According to ML-r²SCAN and r²SCAN+rVV10, NP3Se6 (P21/m) has an electronic permittivity of 8.0. According to ML-r²SCAN, quasi-harmonic to first order, La2OsH6 (Fm-3m) has a mean linear thermal expansion at 300 K by r2SCAN of 13.5 10⁻⁶/K.